# Output of a DFT surrogate for real and hypothetical materials (not simulated directly)

When CaLa4ScSn2Sb2 (space group P4/mbm) is calculated with ML-r2SCAN meta-GGA, the ωp is 1.7 eV. We ran ML-r2SCAN meta-GGA on ScAgPd (space group Cmcm) and found that its ωp is 4.3 eV. When Ba3Si2NiAs4Pd2 (space group Pmmn, #59) is calculated with ML-r2SCAN meta-GGA, the ωp is 3.1 eV. We ran ML-r2SCAN meta-GGA on Ca2ZrAu3Al4 (space group P-4m2) and found that its ωp is 3.6 eV. We ran ML-r2SCAN meta-GGA on Sc2YSe4 (space group Cmcm, #63) and found that its ωp is 2.2 eV. We ran ML-r2SCAN meta-GGA on Sn2Ag2Ca (space group C2/m, #12) and found that its ωp is 5.2 eV. We ran ML-r2SCAN meta-GGA on Pd5SnHf (space group Pmm2, #25) and found that its ωp is 3.3 eV. When Al7Cu5Th (space group Imm2, #44) is calculated with ML-r2SCAN meta-GGA, the ωp is 4.3 eV. When BiPtS3 (space group P-1) is calculated with ML-r2SCAN+rVV10, the ωp is 1.8 eV. We ran ML-r2SCAN meta-GGA on PtInAl (space group Pnma) and found that its ωp is 6.2 eV. We ran ML-r2SCAN meta-GGA on GaPd2La6 (space group Immm, #71) and found that its ωp is 1.8 eV. When IrLa6Se5 (space group C2/m, #12) is calculated with ML-r2SCAN+rVV10, the ωp is 1.7 eV. We ran ML-r2SCAN meta-GGA on In2CuNi9 (space group Cmmm) and found that its ωp is 4.3 eV. We ran ML-r2SCAN meta-GGA on CoGa3NdTb (space group Pnma, #62) and found that its ωp is 2.0 eV. We ran ML-r2SCAN+rVV10 on Pd13Bi7Se7 (space group Pmmm, #47) and found that its ωp is 2.6 eV. When MoCu6Mn2O9 (space group R-3, #148) is calculated with ML-r2SCAN+rVV10, the ωp is 0.8 eV. When GaPtFe (space group P63/mmc, #194) is calculated with ML-r2SCAN meta-GGA, the ωp is 5.2 eV. We ran ML-r2SCAN meta-GGA on Zr2AlSn (space group P21/m) and found that its ωp is 3.5 eV. We ran ML-r2SCAN+rVV10 on InSb3Te6 (space group P-6) and found that its ωp is 0.8 eV. When CoPt4Ca2Ge3 (space group P-4m2, #115) is calculated with ML-r2SCAN meta-GGA, the ωp is 3.1 eV. When Ir6Ag2Co18Al8Mn3 (space group P-31m, #162) is calculated with ML-r2SCAN meta-GGA, the ωp is 3.4 eV. We ran ML-r2SCAN meta-GGA on YCu6In6 (space group Immm) and found that its ωp is 5.2 eV. We ran ML-r2SCAN+rVV10, from the Fermi surface on Zr5PS4 (space group Immm, #71) and found that its direction-averaged plasma frequency is 6.0 eV. We ran ML-r2SCAN meta-GGA on In3TaHf4 (space group I4/mmm, #139) and found that its ωp is 2.6 eV.